Estimates, from a fitted model

Table. ML-estimated atomic volume Ω [Å³].
Eu$_{11}$As$_6$SiO$_{22}$ 16.04
NiVH$_3$O$_5$ 9.55
AgH$_3$S$_2$O$_6$ 11.91
Ho4InSbS9 22.1
rubidium sodium titanium chloride Rb$_2$Na$_4$Ti$_3$Cl$_{14}$ 25.5
ZnC$_4$Co$_9$H$_5$ 8.13
SrNiSiH$_2$O$_5$ 10.44
PH6BiCNO5 10.60
BaCa(FeS$_2$)$_2$ 22.5
CsTaSe$_2$O$_7$ 16.96
Pt2N 12.97
ZnAgTeF 18.89
CeSeI 32.7
holmium indium cobalt silicide Ho$_7$InCo$_4$Si$_{12}$ 17.39
potassium strontium gallium fluoride KSrGaF$_6$ 15.13
Hg$_4$GeS$_{5.5}$O$_{0.5}$Co$_{0.005}$ 23.1
Nd-Ga compound NdGa$_3$ 20.5
strontium neodymium cobalt oxide Sr$_2$Nd$_2$Co$_4$O$_{11}$ 11.45
cesium sodium lanthanum oxide Cs$_2$Na$_{14}$La$_3$O$_{14}$ 16.24
KLiYNbO5 13.58
CuP$_2$S$_{10}$Ti$_2$ 21.4
Ba2GdRuO6 14.83
YLuSb 26.8
Rb3HoP2O8 15.96
BaAg2SiSe4 25.8
SmCoNd5O10 14.23
Na$_3$Cr$_2$As$_3$S$_{12}$ 22.7
NaB$_5$MoO$_{11}$F (No. 14) 11.78
CuReCl$_4$B$_4$N$_2$O$_4$ (No. 14) 16.85
As$_{21}$FRb$_4$ 28.8
K$_2$PbBr$_2$O$_6$Cl$_2$ 20.2
C6H4MnZr (C2/m) 10.39